compound & space group & system & theory & remark & result \\
\hline
Sr$_4$YAsO$_8$ & Cmmm, #65 & (100)-oriented surface, from the bulk band edges & ML-r²SCAN & - & E$_{vac}$ − E$_{VBM}$ 4.22 eV \\
ScAgSb & Pnma, #62 & - & ML-r2SCAN+rVV10 & - & shear modulus 30.5 GPa \\
Cs3MnO4 & Imm2 & (010) surface & ML-r2SCAN+U & - & surface energy γ 0.23 J/m^2 \\
Ta3N5 & Cmcm & neutral Ta vacancy, Ta-rich & ML-r²SCAN & - & formation enthalpy 9.13 eV \\
Ta$_6$RuGa & Pm$\bar{3}$, #200 & (210)-oriented surface & ML-PBEsol & - & work function Φ 4.30 eV \\
Li$_2$Sn$_3$ & P$\bar{3}$m1, #164 & - & ML-r²SCAN & - & shear modulus 13.3 GPa \\
amorphous Sc53Hf32Si15 oxide & - & - & ML-r2SCAN+rVV10 & a learned potential made the glass & E-modulus 129 GPa \\
ScTi2Pd8 & C2/m & - & ML-r²SCAN & - & E$_f$ -0.67 eV per atom \\
amorphous Ge31Si20Ga9Se40 & - & - & ML-r2SCAN+rVV10 & a learned potential made the glass & E-modulus 47.2 GPa \\
Sr$_2$Al$_{11}$Fe$_5$Ag$_4$ & P4/mmm, #123 & - & ML-r²SCAN & - & E$_f$ -0.18 eV per atom \\
amorphous 72.3SiO$_2$·21.3ZrO$_2$·6.4Al$_2$O$_3$ & - & - & ML-r²SCAN & a learned potential made the glass & DC dielectric constant 6.02 \\
(Dy,Ca)O$_x$-inserted amorphous SiO$_2$/HfO$_2$ at a cation dose of 3.6×10¹⁴ cm⁻² (50% Dy, 50% Ca) & - & - & ML-r²SCAN & a learned potential made the glass; this method failed a lab check; the HfO2 is largely crystalline & V$_{th}$ shift -0.668 V \\
InGaP (50% In)/AlAsP (37.5% P) heterojunction on a (001) Al$_{0.25}$Ga$_{0.75}$P substrate & - & - & ML-HSE06 with spin–orbit coupling & this method failed a lab check & conduction band step from In$_{0.5}$Ga$_{0.5}$P to AlAs$_{0.625}$P$_{0.375}$ -0.37 eV \\
TlAgPuS$_3$ & Cc, #9 & sulfur-site nitrogen & ML-HSE06 & further charges may be stable & (-1/0) thermodynamic transition level above the valence band edge 0.32 eV \\
amorphous 52SiO$_2$·32.4MgO·15.6Y$_2$O$_3$ & - & - & ML-r²SCAN & a learned potential made the glass & per-atom formation energy -3.19 eV per atom \\
LaSiTe3 & R-3 & - & ML-HSE06+D3 & - & predicted bandgap energy 1.79 eV \\
InAlP (87.5% In)/Al$_{0.625}$Ga$_{0.375}$As$_{0.625}$Sb$_{0.375}$ heterojunction on a (001) In$_{0.5}$Al$_{0.5}$As substrate & - & - & ML-HSE06 with spin–orbit coupling & this method failed a lab check & conduction band step from In$_{0.875}$Al$_{0.125}$P to Al$_{0.625}$Ga$_{0.375}$As$_{0.625}$Sb$_{0.375}$ 0.51 eV \\
AuGa/c-BN(110) contact & - & - & ML-r2SCAN with HSE06 band edges & this method failed a lab check & n-type Schottky barrier height 2.33 eV \\
Ni$_3$RhS$_6$ & R3, #146 & - & ML-r²SCAN & - & shear modulus 59 GPa \\
(Ba,In)O$_x$-inserted amorphous SiO$_2$/HfO$_2$ at a cation dose of 3.6×10¹⁴ cm⁻² (50% Ba, 50% In) & - & - & ML-r²SCAN & a learned potential made the glass; this method failed a lab check; the HfO2 is largely crystalline & V$_{th}$ shift -0.909 V \\
SrLa$_3$Mg$_{24}$Mo$_8$ & Pnma, #62 & - & ML-HSE06 & - & predicted bandgap energy 0.00 eV \\
ordered GeSe$_{0.4}$S$_{1.6}$ & P$\bar{4}$, #81 & - & ML-r²SCAN & - & shear modulus 12.2 GPa \\
Zr$_5$In$_3$C & P6$_3$/mcm, #193 & neutral vacant indium site, indium-rich environment & ML-r²SCAN & - & formation enthalpy 2.69 eV \\
VNb$_6$Zr & Pm$\bar{3}$, #200 & (321)-oriented surface & ML-r²SCAN & - & surface energy γ 2.29 J/m^2 \\
amorphous 57.5SnO$_2$·32GeO$_2$·10.5In$_2$O$_3$ & - & - & ML-r²SCAN & a learned potential made the glass & DC dielectric constant 13.2 \\
TlMgSiO$_3$(OH) & P2$_1$, #4 & - & ML-r2SCANh & - & static relative permittivity 10.4 \\
Rb$_3$Ca$_5$Al$_2$Sb$_7$ & P1, #1 & (110)-oriented surface & ML-r2SCAN+rVV10 & - & surface energy γ 0.52 J/m^2 \\
NaBiS$_2$ (sodium bismuth sulfide) & Ccc2, #37 & neutral vacant sulfur site, sulfur-rich environment & ML-r²SCAN & - & formation enthalpy 1.96 eV \\
In$_{0.0625}$Al$_{0.9375}$As$_{0.25}$Sb$_{0.75}$/GaAsSb (87.5% Sb) heterojunction on a (001) GaSb substrate & - & - & ML-HSE06 with spin–orbit coupling & this method failed a lab check & valence band step from GaAs$_{0.125}$Sb$_{0.875}$ to In$_{0.0625}$Al$_{0.9375}$As$_{0.25}$Sb$_{0.75}$ -0.49 eV \\
Y$_9$P$_3$H$_4$N$_9$ & P2$_1$/m, #11 & - & ML-HSE06 & - & predicted bandgap energy 0.00 eV \\
Ag (silver) & P6$_3$/mmc, #194 & dilute limit of V doping & ML-r²SCAN & - & impurity solution energy relative to its pure element 1.08 eV \\
LaPt$_2$/ZnS(001) contact & - & - & ML-r2SCAN with HSE06 band edges & this method failed a lab check & n-type Schottky barrier height 0.91 eV \\